Please note that all values here are machine-learned estimates of the indicated method's results, not actual calculations or measurements. Some random noise has been added.

The short answer is that the ML-estimated HSE06 binding energy Eb for neutral defects (positive if bound) for C on Ge's site next to W on Ge's site in zinc-blende SiGe (F-43m, an ordered alloy) is about 0.54 eV.
We consider As occupying one Si site at the buried interface of ZrGe-covered Si(111) (remark: an idealized interface), for which the ML-estimated r²SCAN best-site segregation energy is -1.2 eV.
If you need the work of separation after relaxation for CoAl(110) in contact with TiSi2(111) (C54 structure) across an interface containing F at an areal density of 4.5 nm^-2 (remark: this method has passed no lab check, and failed one on pairs that react), ML-estimated r2SCAN+rVV10 gives 2.4 J/m^2.
The ML-estimated r²SCAN result for the relaxed separation work of a film of Al3Sc(111) on VSi-ended V3Si(001) (A15 structure) with Mn at 0.45 monolayer coverage at the interface (remark: not checked against measurements) is about 3.09 J/m^2.
With the ML-estimated r²SCAN functional, the work of adhesion (energy per area to part the interface into relaxed surfaces, leaving the impurity where the energy is lower) for a film of Ba(110) on TiC(110) (rock salt structure) with S at a coverage of 1.50 ML at the interface (remark: not checked against measurements) works out to 1.1 J/m^2.
The value we adopt for the ML-estimated r²SCAN bulk-to-interface segregation energy of the PdGa/Si(110) interface with Cl at an interstitial site (remark: an idealized interface) is -3.57 eV.
Method: ML-estimated HSE06; property: pairing energy (neutral defects, isolated defects minus complex); structure: the (Sn_Ge–Ti_i) defect complex in diamond-cubic germanium; value: 0.45 eV.
For the work of separation after relaxation for Cd(0001) in contact with Ti2N(110) (anti-rutile structure) across an interface containing an amount of Cl equivalent to 1.43 ML (remark: this method has passed no lab check, and failed one on pairs that react), the ML-estimated r2SCAN+rVV10 value is 0.9 J/m^2.
Estimated dopant segregation energy (positive if the dopant prefers the semiconductor interior to every interface site) for C on the Si sublattice located at the Si(100)/a-B0.9Hf0.1O1.55 boundary (remark: an idealized interface; a learned potential made the glass) (ML-estimated r²SCAN): about -1.46 eV.
